ML-r²SCAN gives VTiHf (space group P4/nmm, #129) a reflectivity at 550 nm of 49.4 %.

ML-r2SCAN+rVV10 gives La3Te7 (space group P2_12_12_1, #19) a reflectivity at 550 nm of 32.6 %.

ML-r²SCAN predicts that TaW5 (space group Cmmm) has a reflectivity at 550 nm of 54.2 %.

ML-r2SCAN+rVV10 predicts that La21Pb9Se28S (space group P-1, #2) has a reflectivity at 550 nm of 26.9 %.

ML-r²SCAN predicts that Y2IrNbC (space group P4/mmm, #123) has a reflectivity at 550 nm of 47.4 %.

ML-r²SCAN gives VZrTi2C4 (space group P2/m) a reflectivity at 550 nm of 48.0 %.

ML-r²SCAN gives LaV2Ga (space group Cmcm, #63) a reflectivity at 550 nm of 54.1 %.

ML-r2SCAN+rVV10 gives Ni2SnS2 (space group P6_3/mmc, #194) a reflectivity at 550 nm of 46.5 %.

ML-r²SCAN predicts that Ag2CrCu (space group P21/m) has a reflectivity at 550 nm of 61.8 %.

ML-r²SCAN gives AgCu8Ga2 (space group C2/m, #12) a reflectivity at 550 nm of 64.2 %.

ML-r2SCAN+rVV10 predicts that Tl2Ta3HS6 (space group P6_3/mcm, #193) has a reflectivity at 550 nm of 33.8 %.

ML-r²SCAN gives Y2PtCu (space group P2_1/m, #11) a reflectivity at 550 nm of 48.9 %.

ML-r²SCAN gives ErAl10Os2Pd12Au15 (space group P4/mmm, #123) a reflectivity at 550 nm of 56.1 %.

ML-r²SCAN gives Sn2Mg3Ga4 (space group Cmce, #64) a reflectivity at 550 nm of 77.8 %.

ML-r²SCAN predicts that BaAg2Ga (space group R-3m) has a reflectivity at 550 nm of 62.8 %.

ML-r²SCAN gives Mn4Co3 (space group P1, #1) a reflectivity at 550 nm of 55.6 %.